AlGa3Ni2Se8 in P3m1, at 300 K by ML-DFT (r2SCAN) → κ_lat without phonon-isotope scattering 7.0 W/mK
MgBe2Br6 in Pbcn, temperature: 300 by ML-DFT (r2SCAN) → Tr(κ_L)/3 of the isotopically pure material at 300 K (BTE, r2SCAN functional) 0.58 W/mK
CsWO3Cl in P21/m, No. 11, for T = 300 K by ML-DFT (r2SCAN) → κ_lat without phonon-isotope scattering 0.93 W/mK
BaAgScSe3 in Pna21, No. 33, for T = 300 K by ML-DFT (r2SCAN) → κ_lat without phonon-isotope scattering 0.90 W/mK
SrAs2O6 in P-31m, No. 162, for T = 300 K by ML-DFT (r2SCAN) → κ_lat without phonon-isotope scattering 13.5 W/mK
MnSb2Se4 in C2/m, No. 12, for T = 300 K by ML-r²SCAN+rVV10 → κ_lat without phonon-isotope scattering 1.32 W/mK
SrMgNiF6 in Cm, No. 8, for T = 300 K by ML-r²SCAN+U → κ_lat without phonon-isotope scattering 2.54 W/mK
NiCrO3(SeO4) in P21, No. 4, for T = 300 K by ML-r²SCAN+U → κ_lat without phonon-isotope scattering 1.84 W/mK
NaSb3O8 in P21/m, No. 11 by ML-r²SCAN+rVV10 → Tr(κ_L)/3 of the isotopically pure material at 300 K (BTE, r2SCAN functional) 5.2 W/mK
Mg2SnGeAs4 in P-1, No. 2, for T = 300 K by ML-r²SCAN+rVV10 → κ_lat without phonon-isotope scattering 9.0 W/mK
LiVF6 in R-3, No. 148, for T = 300 K by ML-DFT (r2SCAN) → κ_lat without phonon-isotope scattering 1.70 W/mK
Ag3W3Cd3Sb4S12 in R3, temperature: 300 by ML-DFT (r2SCAN) → Tr(κ_L)/3 of the isotopically pure material at 300 K (BTE, r2SCAN functional) 1.22 W/mK